Source of all values: a machine-learned model estimating the named method's output, not calculations or measurements. Some random noise has been added.

Here the segregation energy (best interface site versus semiconductor bulk, negative values favour pile-up) for one Na atom in an interstitial position located at the Si(001)/amorphous Al2Ti2O7 boundary (remark: an idealized interface; a learned potential made the glass) is given by ML-estimated r2SCAN as -3.5 eV.
The segregation energy per atom (most stable interface position minus a position inside the semiconductor) for one Ge atom in place of a host Si atom at the plane of contact between ErS and Si(111) (remark: an idealized interface), according to ML-estimated r2SCAN, is about -0.15 eV.
The short answer is that the ML-estimated r2SCAN interfacial dopant segregation energy for an interstitial Cl atom in the interfacial region of PtGe2 (CaCl2 type)/Ge(001) (remark: an idealized interface) is about -2.2 eV.
With exchange and correlation described by ML-estimated r2SCAN, the dopant segregation energy (positive if the dopant prefers the semiconductor interior to every interface site) for a single C atom replacing Si at the Si(111) face beneath a layer of Hf5Ge3 (Mn5Si3 type) (remark: an idealized interface) is -2.2 eV.
ML-estimated r2SCAN interface segregation energy (referenced to the dopant inside the semiconductor, negative if the best interface site attracts it) for the H interstitial at an interface site in the BaGe/Si(001) stack (remark: an idealized interface): -1.48 eV.
Density functional theory with ML-estimated r2SCAN puts the interfacial segregation energy for the Sb-on-Si substitution where Mo8P5 (relaxed from COD 1527600) meets Si(111) (remark: an idealized interface) at -1.37 eV.
The segregation energy (dopant energy at the best interface site minus that inside the semiconductor) obtained with ML-estimated r2SCAN for an extra Zn atom between lattice sites at the junction of Mo3Ge (A15) and Si(111) (remark: an idealized interface) is about -2.1 eV.
ML-estimated r2SCAN segregation energy (final minus initial energy as the dopant leaves the semiconductor interior for the best interface site) for the C interstitial at an interface site in the K (bcc)/Si(111) stack (remark: an idealized interface): about -1.2 eV.
We consider an extra S atom between lattice sites located at the Si(110)/IrSn2 boundary (remark: an idealized interface), for which the ML-estimated r2SCAN energy of segregation (dopant at the optimal interface site minus dopant in the semiconductor) is -1.9 eV.
